Estimates for ideal, clean interfaces

[ML-predicted r²SCAN+rVV10] P-3m1 BaMg2Sb2(10-11) on P63/m Sr3GaN3(10-11): work of separation = 1.03 J/m2
[ML-predicted r²SCAN+rVV10] P4/mmm NbRu (101) on Cmcm Hf3AlN (010): work of separation = 4.52 J/m2
[ML-predicted r²SCAN+rVV10] Pm-3m TiIr3(111) on Fd-3m Si(100) (remark: this method failed a lab check: work of separation): work of separation = 3.75 J/m2
[ML-predicted r²SCAN+rVV10] Pnma LaBO3 (101) on Fm-3m Rb2TeCl6 (100): work of separation = 0.33 J/m2